Approximate values from a learned model (not simulated directly).

We ran ML-r2SCAN+rVV10 on the (0 0 1) facet of Sn4Ga7Cd4CoAs16 in #82 and found that its specific surface energy is 0.90 J m-2. When Pt2Ga2Te5 in C2/m is calculated with ML-r2SCAN+rVV10, the plasma frequency is 2.01 eV. When TaVGe2O6 in #148 is calculated with ML-r²SCAN, the K0 is 86 GPa. We ran ML-r²SCAN on YRuCuGe2 in I-4m2 and found that its estimated Eg is 0.00 eV. We ran ML-r²SCAN on a neutral O vacancy in Sc3Rb3TeO5 in #11 (μ_O at the O-rich limit) and found that its defect formation energy is 6.78 eV. When TiSiAg8O8 in #86 (at T = 300 K) is calculated with ML-r²SCAN, the isotopically pure lattice thermal conductivity is 0.97 W m⁻¹ K⁻¹. We ran ML-r2SCAN+rVV10 on BaO–B2O3 glass (69.3 mol% BaO, 30.7 mol% B2O3) (remark: a learned potential made the glass) and found that its gravimetric density is 4.54 g cm⁻³. When PrLiTe2 in #166 is calculated with ML-r2SCAN+rVV10, the E_f is -1.52 eV per atom. We ran ML-r2SCAN+rVV10 on La2AsCl2 in P-3m1 and found that its plasma frequency is 2.75 eV. We ran ML-r²SCAN on RuBi6O12 in #2 and found that its G-modulus is 29.5 GPa. When S migration by the vacancy mechanism in Li3Ce2AgS6 in C2/m (charge: -2, path: the easiest) is calculated with ML-r2SCAN+rVV10 on a learned potential's paths, the diffusion barrier is 0.69 eV. We ran ML-r2SCAN+rVV10 on IrYNaO4 in #38 and found that its estimated Eg is 0.00 eV. When amorphous As54Ga6Se27S13 is calculated with ML-r2SCAN+D3 (remark: a learned potential made the glass), the formation energy E_f is -0.06 eV per atom. We ran ML-r²SCAN on Fe57Hf21Nb11Ta11 glass (at.%) (remark: a learned potential made the glass) and found that its gravimetric density is 11.00 g cm⁻³. When Si0.76Al0.24O0.75N0.75 glass is calculated with ML-r²SCAN (remark: a learned potential made the glass), the static dielectric constant is 7.22. We ran ML-r2SCAN with HSE06 band edges on Mg on Sc's site in YScO3 in P63cm (remark: further charges may be stable) and found that its (1−/0) CTL above the VBM is 1.00 eV.